Q: What does ML-r²SCAN+rVV10 give for Rb2MnVS4 [Fddd]?
A: The incompressibility is 22.9 GPa.

Task: estimate the ML-r²SCAN result for SrPdAsGa₂ [I-4m2].
Answer: incompressibility 72 GPa